Surrogate-model predictions

monoclinic HfO2, B–Mn defect pair (B_Hf–Mn_i)
functional: estimated hybrid DFT (HSE06)
remark: shallow levels aren't counted
transition level above valence band (0/-1): 3.98 eV